Surrogate-model predictions

| Compound | Theory | Work of separation (WoS) [J/m2] |
|---|---|---|
| tetragonal PdS (001)/tetragonal Ca4Sb2O (001) | ML-estimated r2SCAN+rVV10 | 1.65 |